ML estimates (not calculations).

Calculations on ZnO(0001) contacted by PdTe with ML-r²SCAN with HSE06 band edges (remark: this method failed a lab check) yield an electron barrier height of -0.45 eV. With ML-r²SCAN with HSE06 band edges, we obtain for Ge(001) contacted by Ni (remark: this method failed a lab check) an electron barrier height of 0.59 eV.